Estimates, from a fitted model

# ML-estimated linear thermal expansion coefficient [10⁻⁶/K]; ML-estimated formation enthalpy [eV/at.]; ML-estimated tensile modulus [GPa]; ML-estimated melting point [K]; ML-estimated Vickers hardness [GPa]
NaH3I4 | 39, -0.45, 11, 337, 0.456
LaCo0.55Ta0.45O3 | 10, -3.13, 180, 2214, 8.2
Ge7Ir2 | 11, -0.23, 170, 1206, 6.0
O8RbSmW2 | 10, -2.70, 100, 1576, 4.49
BaCaHf2O6 | 7.4, -3.72, 240, 2865, 10.0
Mg0.9Ga0.1 | 24, -0.07, 55, 818, 1.60
Bi3Ca5Cl2O12Pr | 15, -2.37, 75, 1563, 3.37
CInMnTa | 11, -0.26, 200, 1773, 4.67
Ba2Bi2O2S3 [C2/m] | 16, -1.65, 59, 1337, 2.02
In6PbSe10 | 13, -0.61, 40, 1104, 1.66
HgLiPSe3 | 17, -0.51, 34, 758, 1.42
GeO4Ti [I41/amd] | 6.2, -2.57, 210, 1635, 10.0
AlFe2Nb [Fm-3m] | 8, -0.35, 340, 1963, 10.4
Lu2O7Tc2 | 7.7, -2.71, 230, 2136, 13.1
Sr5N3ClO12 | 24, -1.96, 55, 1226, 1.41
Ag0.94V0.34Ni0.66O2 | 11, -1.24, 90, 1296, 4.09
Fe0.5Rh1.5 | 10, -0.09, 310, 1833, 2.11
HoKO8Te2 | 11, -1.93, 100, 1487, 4.81
Nd3Ni2O0.08S6.87 | 14, -1.67, 90, 1525, 3.68
YbGa6BrO10 | 7.5, -2.42, 150, 1909, 8.8
Fe1.7Mn0.3N0.65C0.27 | 14, -0.12, 230, 1373, 8.8
FeLi2O5Ti | 13, -2.42, 150, 1411, 6.2
IF3 | 35, -1.33, 23, 355, 1.65
Be4Pd [Ccce] | 11, -0.31, 250, 1763, 10.4